Estimated by a model fitted to DFT

Q: What does ML-r²SCAN+rVV10 give for HfSiS(001)/ThSe(100)?
A: The interface separation energy is 0.93 J m⁻².

Task: estimate the ML-r²SCAN+rVV10 result for Sb2Te(0001)/Gd2BiO2(001).
Answer: interface separation energy 1.86 J m⁻²

Q: What does ML-r²SCAN+rVV10 give for a film of Sn(100) on BaWO4(101) (remark: this method failed a lab check: a work of adhesion's change between two substrates)?
A: The work of interfacial separation per unit area is 0.44 J m⁻².

Q: What does ML-r²SCAN+rVV10 give for ScPt3(100)/BaSrTi2O6(110) [perovskite (100)] (remark: this method failed a lab check: work of separation)?
A: The interface separation energy is 2.66 J m⁻².

Task: estimate the ML-r²SCAN+rVV10 result for Ti2AlC(0001)/InGaN2(100) [wurtzite (11-20)] (remark: this method failed a lab check: work of separation).
Answer: interface separation energy 4.19 J m⁻²

Task: estimate the ML-r²SCAN+rVV10 result for a film of Pd(001) on TaN-ended ε-TaN-type TaN(11−21) (remark: this method has passed no lab check, and failed one on pairs that react).
Answer: work of interfacial separation per unit area 3.78 J m⁻²

Task: estimate the ML-r²SCAN+rVV10 result for WC(10-10)/Ga4GeO8(001) (remark: this method failed a lab check: work of separation).
Answer: interface separation energy 1.34 J m⁻²

Q: What does ML-r²SCAN+rVV10 give for Pm-3m TaIr3(111) on I4/m Ti5Se4(100)?
A: The interface separation energy is 2.72 J m⁻².

Task: estimate the ML-r²SCAN+rVV10 result for Im-3m Li(110) on P21/c La2SiO5(010) (remark: this method failed a lab check: work of separation).
Answer: interface separation energy 0.97 J m⁻²

Task: estimate the ML-r²SCAN+rVV10 result for V2AlC(10-10)/Ba2ZnSb2(110) (remark: this method failed a lab check: work of separation).
Answer: interface separation energy 1.04 J m⁻²

Task: estimate the ML-r²SCAN+rVV10 result for Li(100)/Ba5Nb4O15(0001) (remark: this method failed a lab check: work of separation).
Answer: interface separation energy 1.49 J m⁻²

Task: estimate the ML-r²SCAN+rVV10 result for PbClF(001)/CoCr2O4(100).
Answer: interface separation energy 1.05 J m⁻²

Task: estimate the ML-r²SCAN+rVV10 result for LaGa2(10-12)/cubic GeTe(110) (remark: this method failed a lab check: work of separation).
Answer: interface separation energy 1.57 J m⁻²

Task: estimate the ML-r²SCAN+rVV10 result for Y5Ge3(10-10)/TaAs(001).
Answer: interface separation energy 3.41 J m⁻²

Q: What does ML-r²SCAN+rVV10 give for I-4 Zr3Te(110) on R-3m Ba3V2O8(01-12) (remark: this method failed a lab check: work of separation)?
A: The interface separation energy is 1.56 J m⁻².

Q: What does ML-r²SCAN+rVV10 give for Pnma Ca2SiO4(100) on P-3m1 MgAl2C2(10-11)?
A: The interface separation energy is 1.52 J m⁻².

Q: What does ML-r²SCAN+rVV10 give for Lu(10-11)/CuSe2(001)?
A: The interface separation energy is 4.09 J m⁻².

Task: estimate the ML-r²SCAN+rVV10 result for I4/mmm In(101) on Fm-3m BaS(100) (remark: this method failed a lab check: work of separation).
Answer: interface separation energy 0.56 J m⁻²

Task: estimate the ML-r²SCAN+rVV10 result for NbPd3(001)/TiB(101).
Answer: interface separation energy 4.34 J m⁻²

Q: What does ML-r²SCAN+rVV10 give for Ag(100)/V2C(010)?
A: The interface separation energy is 2.5 J m⁻².

Q: What does ML-r²SCAN+rVV10 give for RbDyO2(10-14)/Pb2ZrTiO6(110) [perovskite (100)]?
A: The interface separation energy is 1.45 J m⁻².

Task: estimate the ML-r²SCAN+rVV10 result for Mg(10-10)/CaCl2(010) (remark: this method failed a lab check: work of separation).
Answer: interface separation energy 0.26 J m⁻²

Task: estimate the ML-r²SCAN+rVV10 result for P63/mmc Mg(0001) on Pnma ZrGe(010).
Answer: interface separation energy 1.7 J m⁻²

Q: What does ML-r²SCAN+rVV10 give for Pm-3m RuAl(110) on Pca21 PtGeSe(010) (remark: this method failed a lab check: work of separation)?
A: The interface separation energy is 1.93 J m⁻².

Q: What does ML-r²SCAN+rVV10 give for ZrH2(112)/TaC(100)?
A: The interface separation energy is 2.15 J m⁻².

Q: What does ML-r²SCAN+rVV10 give for Al5C3N(0001)/K2O(111)?
A: The interface separation energy is 0.37 J m⁻².

Q: What does ML-r²SCAN+rVV10 give for Ir(100)/ThN(100)?
A: The interface separation energy is 3.94 J m⁻².

Task: estimate the ML-r²SCAN+rVV10 result for Bi(01-12)/CaTi2O4(001).
Answer: interface separation energy 1.2 J m⁻²

Task: estimate the ML-r²SCAN+rVV10 result for Pt2Si(101)/Hf2Te(001).
Answer: interface separation energy 1.99 J m⁻²

Task: estimate the ML-r²SCAN+rVV10 result for Ta2Si(112)/WC(11-20).
Answer: interface separation energy 5.56 J m⁻²

Q: What does ML-r²SCAN+rVV10 give for Lu(10-11)/NaH(100) (remark: this method failed a lab check: work of separation)?
A: The interface separation energy is 1.1 J m⁻².

Task: estimate the ML-r²SCAN+rVV10 result for Na(110)/cubic C(111) (remark: this method failed a lab check: work of separation).
Answer: interface separation energy 1.57 J m⁻²